Estimates for ideal, clean interfaces

* TiSb$_{2}$(112) [I4/mcm]/Ca$_{2}$SnO$_{4}$(010) [Pbam] stack: ML-predicted r2SCAN+rVV10 (remark: this method failed a lab check: work of separation) work of interfacial separation 2.07 J m-2
* Pm-3m ScAl3(110) on R-3m NaYS2(10-14): ML-predicted r2SCAN+rVV10 (remark: this method failed a lab check: work of separation) work of interfacial separation 0.99 J m-2
* Ag(100) [Fm$\bar{3}$m]/LuRh$_{2}$(110) [Fd$\bar{3}$m] stack: ML-predicted r2SCAN+rVV10 work of interfacial separation 2.62 J m-2
* Mo$_{2}$GaC(10$\bar{1}$0) [P6$_{3}$/mmc]/FeRh(110) [Pm$\bar{3}$m] stack: ML-predicted r2SCAN+rVV10 work of interfacial separation 3.02 J m-2